In place of calculations or measurements, all entries below give a machine-learned model's estimate of what the named method would yield. Some random noise has been added.

The entry for a substitutional Pd atom and Mo at a site normally held by Ge side by side in germanium records the estimated HSE06 binding energy (separated minus paired, all defects neutral) as about 0.53 eV.
System: a vacancy with two S on neighbouring lattice sites in Si (Fd-3m) after capturing an interstitial vanadium atom (remark: all defects neutral); functional: estimated HSE06; binding energy of the added interstitial: about 2.0 eV.
The binding energy (cost of moving the two defects far apart, all species neutral) for B at a site normally held by Si paired with one H atom in an interstitial position at nearest-neighbour distance in SiGe, ordered as zinc blende (the real alloy is random), according to estimated HSE06, is 1.8 eV.
Density functional theory with estimated HSE06 puts the pair stabilization energy (energy saved by combining two neutral defects into a neutral complex) for a complex of Sr at a site normally held by Ge and a single Si vacancy at nearest-neighbour separation in SiGe at 3.66 eV.
Result for the Ni_i defect added to a dopant-vacancy complex of composition Se3V in silicon, estimated HSE06 level, trap binding energy (last interstitial only, all species neutral, positive if trapped): 1.5 eV.
Density functional theory with estimated HSE06 puts the interstitial detachment energy (cost of moving the added interstitial far from the cluster, all species neutral) for an extra Nb atom between lattice sites added to the Bi3V complex in Si (Fd-3m) at about 1.2 eV.
What does estimated HSE06 give for the attachment energy (one extra neutral interstitial joining a neutral cluster, positive if bound) of an interstitial C atom added to the ZnV complex in silicon? about 5.9 eV.
Estimated HSE06 puts the attachment energy (one extra neutral interstitial joining a neutral cluster, positive if bound) for the complex formed when a single Li interstitial joins a vacancy whose nearest neighbours include two Bi in Si (Fd-3m) at about 1.7 eV.
For a system consisting of the O-on-Si substitution paired with the Zn interstitial at nearest-neighbour distance in SiGe, ordered as zinc blende (the real alloy is random), the estimated HSE06 neutral-state binding energy is 2.73 eV.
What does estimated HSE06 give for the defect-pair binding energy of a pair of adjacent defects in germanium comprising N substituting for Ge and a single Hf interstitial (remark: all defects neutral)? 2.87 eV.
Within estimated HSE06, the trap binding energy (last interstitial only, all species neutral, positive if trapped) for the complex formed when an extra Nb atom between lattice sites joins a vacant site bordered by four Sn in substitutional positions in germanium comes to about 1.9 eV.
Q: What is the estimated HSE06 binding energy (energy released when two neutral defects form a neutral pair) for a complex of Hf at an interstitial site and the Cr_Si substitutional defect at nearest-neighbour separation in Si? A: 2.5 eV.
In the estimated HSE06 description of a pair of adjacent defects in SiGe, ordered as zinc blende (the real alloy is random) comprising an interstitial Ta atom and Zr occupying one Si site, the neutral complex binding energy is about 1.6 eV.
The estimated HSE06 number for the neutral-pair binding energy (positive when the pair is more stable than its separate neutral parts) of substitutional Au on the Si site with Re at a site normally held by Si as its nearest neighbour in SiGe (F-43m) is 0.7 eV.
[estimated HSE06] The neutral complex binding energy for the Ti_i defect with Ag at an interstitial site as its nearest neighbour in silicon is 0.5 eV.
